Calculated results with some random noise added

approximate HSE06 hybrid DFT run on baddeleyite-type hafnium oxide, vacant hafnium site paired with a zirconium atom occupying a hafnium lattice site (remark: the host may rearrange around Zr_Hf–v_Hf(+1); a lower state of Zr_Hf–v_Hf(+1) may be missing; the host may rearrange around Zr_Hf–v_Hf(0)) finished: ε(+1/0) − Ev = 0.86 eV
approximate HSE06 hybrid DFT run on alpha-alumina (#167), zirconium atom occupying an aluminum lattice site paired with a fluorine atom occupying an oxygen lattice site finished: ε(0/−1) − Ev = 6.47 eV
approximate HSE06 hybrid DFT run on HfZrO4 (Pc), Sr on Hf's site next to Y on Hf's site, an ordered alloy finished: ε(−1/−3) − Ev = 1.18 eV